Approximate values from a learned model for possibly hypothetical materials (not calculations).

We ran ML-r2SCAN+rVV10 on orthorhombic ThSe₂(001) on hexagonal BeO(101̄0) and found that its d_min (film–substrate) is 2.31 Å.

We ran ML-r2SCAN+rVV10 on cubic CdS(110) on rhombohedral RbHoO₂(0001) and found that its d_min (film–substrate) is 3.48 Å.

When trigonal PdTe₂(0001) on BaCdO₂(0001) (P3₁21), fit 2 is calculated with ML-r2SCAN+rVV10, the d_min (film–substrate) is 2.01 Å.

When tetragonal V₅Si₃(100) on monoclinic BiO₂(100) is calculated with ML-r2SCAN+rVV10, the d_min (film–substrate) is 1.77 Å.

We ran ML-r2SCAN+rVV10 on hexagonal MgB₂(101̄0) on tetragonal Pt₂Si(101) and found that its d_min (film–substrate) is 2.06 Å.

We ran ML-r2SCAN+rVV10 on hexagonal Ru₇B₃(0001) on tetragonal Ba₄As₂O(001) and found that its d_min (film–substrate) is 2.46 Å.

When Pm-3m YbPd(110) on Fm-3m GeTe(110) is calculated with ML-r2SCAN+rVV10, the d_min (film–substrate) is 2.59 Å.

When cubic LaMg(111) on cubic SrMnO₃(111) is calculated with ML-r2SCAN+rVV10, the d_min (film–substrate) is 2.11 Å.

We ran ML-r2SCAN+rVV10 on orthorhombic Pd₂B(010) on cubic Ir₂P(111) and found that its d_min (film–substrate) is 2.27 Å.

When Pnma Sr2Sn(100) on Cmc21 BaZnF4(110) is calculated with ML-r2SCAN+rVV10, the d_min (film–substrate) is 2.31 Å.

We ran ML-r2SCAN+rVV10 on Fm-3m HoS(100) on C2/m Al2O3(100) and found that its d_min (film–substrate) is 2.59 Å.

When cubic BaO(100) on cubic K₂Se(110), fit 2 is calculated with ML-r2SCAN+rVV10, the d_min (film–substrate) is 2.80 Å.

We ran ML-r2SCAN+rVV10 on hexagonal YCu₅(0001) on cubic MgO(100) and found that its d_min (film–substrate) is 2.26 Å.

When SiO₂(001) (P4₁2₁2) on tetragonal Cu₂ZnSnS₄(001), fit 2 is calculated with ML-r2SCAN+rVV10, the d_min (film–substrate) is 1.88 Å.

When orthorhombic Ca₂SnO₄(010) on cubic C(110) is calculated with ML-r2SCAN+rVV10, the d_min (film–substrate) is 1.38 Å.

When cubic RhSi(100) on tetragonal Sr₂ZnN₂(001) is calculated with ML-r2SCAN+rVV10, the d_min (film–substrate) is 1.79 Å.

When hexagonal BN(0001) on trigonal Se(101̄0) is calculated with ML-r2SCAN+rVV10, the d_min (film–substrate) is 3.26 Å.

When cubic NiSi₂(111) on hexagonal CdSe(101̄0) is calculated with ML-r2SCAN+rVV10, the d_min (film–substrate) is 2.41 Å.

When rhombohedral NaInSe₂(101̄4) on cubic CsF(100) is calculated with ML-r2SCAN+rVV10, the d_min (film–substrate) is 2.21 Å.

When W(110) (Im3̄m) on orthorhombic Tl₂BeF₄(001) is calculated with ML-r2SCAN+rVV10, the d_min (film–substrate) is 2.10 Å.

We ran ML-r2SCAN+rVV10 on rhombohedral Bi(011̄2) on cubic MgAl₂O₄(111) and found that its d_min (film–substrate) is 2.54 Å.

We ran ML-r2SCAN+rVV10 on P63/mmc PdTe(10-10) on P21/m V2O5(001) and found that its d_min (film–substrate) is 2.59 Å.

We ran ML-r2SCAN+rVV10 on orthorhombic V₂B₃(010) on cubic TmMg(100) and found that its d_min (film–substrate) is 2.55 Å.

We ran ML-r2SCAN+rVV10 on hexagonal BeO(0001)A on tetragonal TbPO₄(100) and found that its d_min (film–substrate) is 1.67 Å.

We ran ML-r2SCAN+rVV10 on monoclinic ZrTe₃(001) on orthorhombic YF₃(010) and found that its d_min (film–substrate) is 3.24 Å.

When orthorhombic Bi₂S₃(100) on cubic BAs(110) is calculated with ML-r2SCAN+rVV10, the d_min (film–substrate) is 1.89 Å.

We ran ML-r2SCAN+rVV10 on cubic Co₂MnSi(110) on orthorhombic GeS(001) and found that its d_min (film–substrate) is 2.20 Å.

When orthorhombic BaCl₂(001) on cubic LaZn(111) is calculated with ML-r2SCAN+rVV10, the d_min (film–substrate) is 2.73 Å.

We ran ML-r2SCAN+rVV10 on tetragonal CrO₂(110) on hexagonal WS₂(0001) and found that its d_min (film–substrate) is 2.81 Å.

When trigonal Si₃N₄(101̄0) on monoclinic ZrMo₂O₈(201̄), fit 2 is calculated with ML-r2SCAN+rVV10, the d_min (film–substrate) is 1.64 Å.

We ran ML-r2SCAN+rVV10 on cubic Li(100) on monoclinic HfSe₃(101) and found that its d_min (film–substrate) is 2.42 Å.

We ran ML-r2SCAN+rVV10 on hexagonal Hf₂S(0001) on cubic CdS(110) and found that its d_min (film–substrate) is 2.52 Å.